Task: estimate the ML-DFT (r2SCAN) result for MnAl3N4 (Cm, monoclinic).
Answer: estimated band gap 0.10 eV

Task: estimate the ML-r2SCAN+rVV10 result for C3H5N5O3Zn (Cc, monoclinic).
Answer: estimated band gap 4.83 eV

Task: estimate the ML-r2SCAN+D4 result for Zr9Ge3Sb2Pt2C6 (Cc).
Answer: estimated band gap 0.00 eV

Q: What does ML-DFT (r2SCAN) give for InGa11Al4P16 (I-42m, tetragonal)?
A: The estimated band gap is 1.89 eV.

Q: What does ML-DFT (r2SCAN) give for La3Au2Sn2 (C2/m, monoclinic)?
A: The estimated band gap is 0.00 eV.

Q: What does ML-r2SCAN+rVV10 give for KAu2Sn2 (I4/mmm, tetragonal)?
A: The estimated band gap is 0.00 eV.

Q: What does ML-DFT (r2SCAN) give for Ca3Pt2Si4 (C2/m, monoclinic)?
A: The estimated band gap is 0.00 eV.

Task: estimate the ML-DFT (r2SCAN) result for Ca3Y3AgPdPtAu (Amm2, orthorhombic).
Answer: estimated band gap 0.00 eV